Machine-learning estimates, not calculations

rhombohedral LaAlO3, complex of Sr on the La sublattice and one Y atom in place of a host Al atom at nearest-neighbour separation; surrogate HSE06 (remark: shallow levels aren't counted); CBM-referenced depth of ε(0/-1) 4.86 eV
wurtzite BeO, 1NN complex of the Ag_Be substitutional defect with an interstitial Ni atom; ML-HSE06 (remark: shallow levels aren't counted); -1/-3 thermodynamic level below the CBM 0.74 eV
α-Al2O3, Mn at a site normally held by Al as a nearest neighbour of a single K interstitial; ML-estimated HSE06 (remark: shallow levels aren't counted); CBM-referenced depth of ε(+2/+1) 6.38 eV
α-quartz SiO2, Mg_Si-P_O complex; estimated HSE06 (remark: shallow levels aren't counted); transition level below conduction band (-2/-3) 1.65 eV
rutile SnO2, nearest-neighbor pair of Se replacing an O atom and Ca substituting for Sn; ML-predicted HSE06 (remark: shallow levels aren't counted); transition level below conduction band (-1/-2) 0.71 eV
zinc-blende GaAs, O_As-Se_As complex; ML-predicted HSE06 (remark: shallow levels aren't counted); transition level below conduction band (+2/0) 0.81 eV
tetragonal SrTiO3, Mg at a site normally held by Ti directly beside one Ni atom in an interstitial position; surrogate HSE06 (remark: shallow levels aren't counted); transition level below conduction band (-1/-2) 0.31 eV
Hf0.5Zr0.5O2 in hafnia's polar orthorhombic form, with Hf and Zr in alternate (001) planes, complex of Ba on the Hf site and Be on the Zr site; ML-predicted HSE06 (remark: shallow levels aren't counted); ε(-2/-4) measured down from the conduction band edge 3.21 eV
β-Ga2O3, complex of a cobalt atom at an interstitial site and a Fe_i interstitial; ML-estimated HSE06 (remark: shallow levels aren't counted); +2/+1 thermodynamic level below the CBM 0.88 eV
anatase (TiO2), nearest-neighbour configuration of one B atom in place of a host Ti atom and a single Al atom replacing Ti; ML-predicted HSE06 (remark: shallow levels aren't counted); distance of the +1/0 level below the conduction band 2.93 eV
β-Si3N4, nearest-neighbor pair of a C_N substitution and substitutional As on the Si sublattice; ML-estimated HSE06 (remark: shallow levels aren't counted); transition level below conduction band (+2/+1) 5.46 eV
hexagonal La2O3, B on the La site paired with an extra, interstitial Be atom; ML-HSE06 (remark: shallow levels aren't counted); depth of the 0/-2 level below the CBM 0.71 eV
2H-WSe2 (P63/mmc), Sc substituting for W directly beside the Ta_W substitutional defect; ML-predicted HSE06 (remark: shallow levels aren't counted); depth of the -2/-3 level below the CBM 0.39 eV
wurtzite GaN (P63mc), O_N substitutional defect as a nearest neighbour of Li at an interstitial site; estimated HSE06 (remark: shallow levels aren't counted); transition level below conduction band (+2/0) 0.11 eV
orthorhombic Si2N2O, substitutional Sr on the Si site as a nearest neighbour of Ga occupying one Si site; ML-estimated HSE06 (remark: shallow levels aren't counted); depth of the -2/-3 level below the CBM 3.1 eV
germanium, Te-on-Ge substitution and substitutional P on the Ge site on neighbouring sites; ML-estimated HSE06 (remark: shallow levels aren't counted); CBM-referenced depth of ε(+2/+1) 0.6 eV
wurtzite ZnO, C substituting for O in the first coordination shell of the S_O substitutional defect; ML-HSE06 (remark: shallow levels aren't counted); ε(+4/+2) measured down from the conduction band edge 2.18 eV
wurtzite AlN (P63mc), C_Al-Co_i complex; ML-estimated HSE06 (remark: shallow levels aren't counted); CBM-referenced depth of ε(-3/-4) 0.15 eV
2H-MoS2, Cl at a S site next to a Hf_Mo substitution; ML-estimated HSE06 (remark: shallow levels aren't counted); CBM-referenced depth of ε(0/-1) 1.28 eV
bixbyite In2O3, Cu at an interstitial site as a nearest neighbour of Hf substituting for In; ML-predicted HSE06 (remark: shallow levels aren't counted); depth of the +3/+2 level below the CBM 1.58 eV
monoclinic HfO2, complex of Ca substituting for Hf and the Si_O substitutional defect at nearest-neighbour separation; ML-predicted HSE06 (remark: shallow levels aren't counted); CBM-referenced depth of ε(+2/0) 2.53 eV